Approximate values from a learned model for materials that may not exist (not simulated directly):

According to ML-r2SCAN, tetragonal ZrMg$_{2}$Rh$_{4}$In in P4/mmm has a longitudinal speed of sound of 5.5 km/s.
At the ML-r2SCAN level, trigonal Ti$_{3}$Al$_{6}$Fe$_{6}$CuN$_{7}$ in P3 shows a longitudinal speed of sound of 7.7 km/s.
According to ML-r²SCAN+rVV10, monoclinic Sr$_{3}$In$_{2}$O$_{4}$ in C2/m has a longitudinal speed of sound of 4.5 km/s.
According to ML-r2SCAN, tetragonal HfNiAlGe$_{2}$ in I$\bar{4}$m2 has a longitudinal speed of sound of 4.8 km/s.
At the ML-r2SCAN level, orthorhombic Sr$_{4}$Pt$_{5}$Cd in Fddd shows a longitudinal speed of sound of 3.4 km/s.
According to ML-r²SCAN+U, triclinic FeCr$_{3}$P$_{6}$Te$_{2}$Br$_{24}$ in P1 has a longitudinal speed of sound of 2.2 km/s.
At the ML-r2SCAN level, monoclinic Y$_{3}$Al$_{9}$Zn$_{4}$As$_{4}$Ir$_{2}$Ru$_{2}$ in P2/m shows a longitudinal speed of sound of 5.6 km/s.
According to ML-r2SCAN, MgSc5Zn5CdAu2 in P3m1 has a longitudinal speed of sound of 4.5 km/s.
At the ML-r2SCAN level, orthorhombic SrNi$_{3}$ in Pmmn shows a longitudinal speed of sound of 4.5 km/s.
At the ML-r2SCAN level, monoclinic Pr$_{6}$Nb$_{6}$W$_{5}$C$_{5}$ in C2 shows a longitudinal speed of sound of 4.7 km/s.
At the ML-r2SCAN level, monoclinic BaPt$_{2}$Sb$_{2}$ in C2/m shows a longitudinal speed of sound of 3.4 km/s.
According to ML-r2SCAN, tetragonal Ta$_{4}$NiB in P4/mcc has a longitudinal speed of sound of 5.3 km/s.
According to ML-r2SCAN, triclinic La$_{4}$Ir$_{3}$O$_{12}$ in P1 has a longitudinal speed of sound of 5.0 km/s.
According to ML-r2SCAN, orthorhombic La$_{2}$GaSi in Amm2 has a longitudinal speed of sound of 4.4 km/s.
At the ML-r2SCAN level, tetragonal LiZnCu$_{5}$P$_{11}$ in P4/nmm shows a longitudinal speed of sound of 6.1 km/s.
At the ML-r2SCAN level, rhombohedral ZrZnO$_{3}$ in R3c shows a longitudinal speed of sound of 6.8 km/s.
At the ML-r2SCAN level, monoclinic Sr$_{2}$La$_{3}$Si$_{30}$Ni$_{18}$Pd$_{12}$ in P2 shows a longitudinal speed of sound of 6.0 km/s.
At the ML-r2SCAN level, rhombohedral Sr$_{3}$LaO$_{4}$ in R$\bar{3}$ shows a longitudinal speed of sound of 5.6 km/s.
At the ML-r2SCAN level, cubic SmCo4P12 in Im-3 shows a longitudinal speed of sound of 7.5 km/s.
At the ML-r2SCAN level, Ba2Mg3Zn2F14 in Pcca shows a longitudinal speed of sound of 5.1 km/s.
According to ML-r2SCAN, trigonal LaAgPd$_{4}$ in P$\bar{3}$ has a longitudinal speed of sound of 4.1 km/s.
According to ML-r2SCAN, tetragonal HfNb$_{4}$Mo$_{5}$ in P4/mmm has a longitudinal speed of sound of 5.4 km/s.
According to ML-r2SCAN, rhombohedral ScMg$_{2}$SbO$_{6}$ in R3 has a longitudinal speed of sound of 8.1 km/s.
At the ML-r2SCAN level, cubic CuZnCr$_{4}$S$_{8}$ in F$\bar{4}$3m shows a longitudinal speed of sound of 6.0 km/s.